Properties predicted by machine learning for real and hypothetical materials:

* CsAg3Se2 [C2/m], (40-1) surface: ML-DFT (r2SCAN) ionization potential 4.27 eV
* Cu₃ZnO₄(113) surface [P4₂/mmc, No. 131]: ML-DFT (r2SCAN) ionization potential 5.31 eV